These notes report only estimates from a machine-learned model of what the named methods would give, not calculations or measurements. Some random noise has been added.

With ML-r2SCAN, the interfacial work of separation for Ag(001) bonded to HfC(001) (rock salt structure) with B impurities at 5.6e14 cm⁻² in between (remark: not checked against measurements) is 2.03 J/m2.
Using ML-HSE06, we find that the binding energy (neutral pair relative to its separate neutral parts, positive if bound) for an interstitial Au atom as a nearest neighbour of a single O atom replacing Si in silicon is 2.45 eV.
Q: What is the ML-r2SCAN interface segregation energy (lowest-energy interface site minus semiconductor bulk site) for a single Mn interstitial at the plane of contact between Pt2Si (ThH2 type) and SiGe(001) (remark: an idealized interface)? A: about -0.40 eV.
The relaxed work of separation (impurity left on the energetically preferred surface) for N-ended TaN(10-12) (tungsten carbide structure) coated with Cu(001), with B at a dose of 8.0e14 cm^-2 at the boundary (remark: this method has passed no lab check, and failed one on pairs that react), according to ML-r2SCAN+rVV10, is 2.3 J/m².
For interstitial Ti adjacent to the B_i defect in α-Al2O3, we find the ML-HSE06 pair binding energy (energy of the isolated neutral defects minus that of the neutral pair) to be 2.3 eV.
The ML-HSE06 defect-defect binding energy for the nearest-neighbour pair of the Y_Ge substitutional defect and the Mg_Ge substitutional defect in germanium (remark: all defects neutral) is 2.8 eV.
According to ML-r2SCAN, the interface segregation energy for an interstitial S atom at the buried interface of Zr2Si-covered SiGe(110) (remark: an idealized interface) equals about -2.85 eV.
The ML-r2SCAN result for the segregation energy (energy change on moving the dopant from inside the semiconductor to its most stable interface site) of Yb (fcc) on Si(111) with Be at a site normally held by Si at the interface (remark: an idealized interface) is -1.09 eV.
The ML-HSE06 data give the defect binding energy (pair and separate parts all uncharged, positive means bound) for a single Sc interstitial as a nearest neighbour of Sb substituting for O in BeO as about 2.84 eV.
If you need the interstitial trapping energy (energy before capture minus energy after, neutral charge states throughout) for a single BV defect in Ge after capturing O at an interstitial site, ML-HSE06 gives 2.8 eV.
The ML-r2SCAN relaxed work of separation (cost per unit area of detaching the film, with the impurity on the more favourable face) for ZrO2(100) (polar orthorhombic hafnia structure) covered first with 4.9 atoms/nm² of O and then with Rh(001) (remark: not checked against measurements) is 1.3 J/m².
